Values estimated by a neural network for real and hypothetical materials (not calculations)

We ran ML-r2SCAN meta-GGA on Hf7Ba2O16 (space group P21/c) and found that its mean lattice thermal conductivity with one isotope of each element at 300 K by the Boltzmann equation in r2SCAN is 3.6 W/(m K). We ran ML-r2SCAN meta-GGA on a neutral nitrogen vacancy (VN) in MgB3C2N (space group C2/c) (N-rich) and found that its formation energy is 6.15 eV.